# A fitted model's guesses for known or invented materials

Li₆WN₄ (lithium nitridotungstate) [P4₂/nmc] by ML-r²SCAN -> hole polaron coupling constant (Froehlich alpha) 2.1
NGa₃(BO₃)₄ [R32] by ML-r²SCAN -> hole polaron coupling constant (Froehlich alpha) 6
Li₂MgSnTe₄ [I4̄2m] by ML-r2SCAN+rVV10 and r2SCAN -> hole polaron coupling constant (Froehlich alpha) 0.7
Ac2MgTiO6 [P21/c] by ML-r²SCAN -> hole polaron coupling constant (Froehlich alpha) 4
Ba2SnGeAs4 [I-4] by ML-r²SCAN -> hole polaron coupling constant (Froehlich alpha) 0.7
BiP₃O₉ (bismuth metaphosphate) [Cc] by ML-r²SCAN -> hole polaron coupling constant (Froehlich alpha) 9
Na₂CoH₆ [Fm3̄m] by ML-r²SCAN -> hole polaron coupling constant (Froehlich alpha) 9
MgSiAs2 [I-42d] by ML-r²SCAN -> hole polaron coupling constant (Froehlich alpha) 0.24
Rb₄PrNd₃O₈ [I4₁/amd] by ML-r²SCAN -> hole polaron coupling constant (Froehlich alpha) 5
Mg₆Ga₃Cu₂AgS₁₂ [Cm] by ML-r²SCAN -> hole polaron coupling constant (Froehlich alpha) 2.0
Mg3In2Si3O12 [Ia-3d] by ML-r²SCAN -> hole polaron coupling constant (Froehlich alpha) 9
Hf3Sn2Se10 [R-3m] by ML-r2SCAN+rVV10 and r2SCAN -> hole polaron coupling constant (Froehlich alpha) 1.2
ordered Ta₀.₇₅Nb₀.₂₅CoSb [P2₁] by ML-r²SCAN -> hole polaron coupling constant (Froehlich alpha) 0.4
Dy₂Lu₂HfMgO₉ [R3̄] by ML-r²SCAN -> hole polaron coupling constant (Froehlich alpha) 5
La₃AlO₆ [R3̄] by ML-r²SCAN -> hole polaron coupling constant (Froehlich alpha) 5
YAg₃Se₃ [R3̄] by ML-r²SCAN -> hole polaron coupling constant (Froehlich alpha) 1.3
ordered Hf₀.₂₅Ti₀.₇₅SiO₄ [Pc] by ML-r²SCAN -> hole polaron coupling constant (Froehlich alpha) 5
Ba₂Ca₂Sc₄SiSe₁₂ [Ama2] by ML-r2SCAN+rVV10 and r2SCAN -> hole polaron coupling constant (Froehlich alpha) 2.1
ordered GeSe₀.₅S₁.₅ [P2/c] by ML-r²SCAN -> hole polaron coupling constant (Froehlich alpha) 1.3
Ag2HfTiO5 [I4/mmm] by ML-r²SCAN -> hole polaron coupling constant (Froehlich alpha) 4
Na₂SiS₃ [P2₁/c] by ML-r2SCAN+rVV10 and r2SCAN -> hole polaron coupling constant (Froehlich alpha) 4
Ba₂TmNbO₆ [Fm3̄m] by ML-r²SCAN -> hole polaron coupling constant (Froehlich alpha) 4
Ca3TaN3 [Cmcm] by ML-r²SCAN -> hole polaron coupling constant (Froehlich alpha) 1.5
BeZnOS [Cmc2₁] by ML-r²SCAN -> hole polaron coupling constant (Froehlich alpha) 1.5
ZnIn2O4 [I-42m] by ML-r2SCAN+rVV10 and r2SCAN -> hole polaron coupling constant (Froehlich alpha) 2.7
AcBiS3 [Pnma] by ML-r²SCAN -> hole polaron coupling constant (Froehlich alpha) 1.9
NiIn2Te3Se [P1] by ML-r2SCAN+rVV10 and r2SCAN -> hole polaron coupling constant (Froehlich alpha) 0.5
Ac₅Y₁₁O₂₄ [P1] by ML-r²SCAN -> hole polaron coupling constant (Froehlich alpha) 6
KZnAl₂P₃ [Ama2] by ML-r²SCAN -> hole polaron coupling constant (Froehlich alpha) 1.3
Pm2Ti2O7 [P21] by ML-r²SCAN -> hole polaron coupling constant (Froehlich alpha) 5
BeZnSi₂P₄ [I4̄] by ML-r²SCAN -> hole polaron coupling constant (Froehlich alpha) 0.17
Lu5Nd11O24 [P1] by ML-r²SCAN -> hole polaron coupling constant (Froehlich alpha) 6